ML estimates for known or invented materials (not calculations):

crystal	space group	case	method	remark	result
CuCs$_2$O$_2$	#139	(100) surface plane	ML-r2SCAN+rVV10	-	WF 2.8 eV
GaRhTa	#74	-	ML-r²SCAN	-	elastic shear modulus 113 GPa
Cs2TcF6	P-3m1	(01-11) surface, from the bulk band edges	ML-HSE	-	ionization energy 7.6 eV
amorphous Fe61Ni20P19	-	-	ML-r²SCAN	a learned potential made the glass	density 7.4 g/cm^3
glassy As$_{25}$S$_{51}$Te$_{24}$	-	-	ML-r2SCAN+rVV10	a learned potential made the glass	density 3.8 g/cm^3
Al$_{0.5625}$Ga$_{0.4375}$Sb/InAs$_{0.8125}$P$_{0.1875}$, (001) orientation, at the in-plane lattice constant of GaSb	-	-	ML-HSE06 + SOC	this method failed a lab check	valence band offset of Al$_{0.5625}$Ga$_{0.4375}$Sb with respect to InAs$_{0.8125}$P$_{0.1875}$ 0.4 eV
ZnCu$_2$Hf	#225	-	ML-r²SCAN	-	Drude plasma energy ħΩ_p 5.0 eV
ZrKSe$_2$	#164	(10-10) surface plane	ML-r²SCAN	-	WF 2.8 eV
TaLaCa$_2$O$_6$	#12	-	ML-HSE	-	predicted band gap 5.2 eV
SrSc2SiO6	Pmmn	neutral O vacancy, O-rich	ML-r²SCAN	-	energy of formation 6.3 eV
ZrSi$_2$N$_4$	#148	-	ML-r²SCAN	-	effective hole mass 2.0 m_e
glassy Ag$_{51}$Al$_4$Te$_{45}$	-	-	ML-r2SCAN+rVV10	a learned potential made the glass	density 7.3 g/cm^3